Q: What does ML-r2SCAN meta-GGA give for BaBCo4 (space group F-43m, #216)?
A: The daylight through a 10 nm film is 24.3 %.

Q: What does ML-r2SCAN meta-GGA give for Ca2Pd5Zn5 (space group Pmmm, #47)?
A: The daylight through a 10 nm film is 37.2 %.

Task: estimate the ML-r2SCAN meta-GGA result for Hf3Th3Mg11Al3Au (space group P4/mmm, #123).
Answer: daylight through a 10 nm film 20.3 %

Task: estimate the ML-r2SCAN+rVV10 result for CoSb2Te5 (space group P1, #1).
Answer: daylight through a 10 nm film 19.1 %

Task: estimate the ML-r2SCAN meta-GGA result for TiCu4Ag (space group Pmmm, #47).
Answer: daylight through a 10 nm film 25.3 %

Q: What does ML-r2SCAN meta-GGA give for ordered Ta2ReMo0.75W0.25 (space group Pc, #7)?
A: The daylight through a 10 nm film is 17.4 %.

Task: estimate the ML-r2SCAN meta-GGA result for CrMn2Pt (space group C222).
Answer: daylight through a 10 nm film 20.1 %

Task: estimate the ML-r2SCAN meta-GGA result for Co3NiMo4As8 (space group P63/mmc, #194).
Answer: daylight through a 10 nm film 23.0 %

Task: estimate the ML-r2SCAN meta-GGA result for YSn2 (space group P-3m1, #164).
Answer: daylight through a 10 nm film 21.2 %

Q: What does ML-r2SCAN meta-GGA give for Y4MoRu5 (space group P4/mmm, #123)?
A: The daylight through a 10 nm film is 24.5 %.

Q: What does ML-r2SCAN meta-GGA give for LaYPd2In4 (space group Amm2, #38)?
A: The daylight through a 10 nm film is 23.5 %.

Task: estimate the ML-r2SCAN meta-GGA result for Ta3MoN2 (space group P4mm, #99).
Answer: daylight through a 10 nm film 21.8 %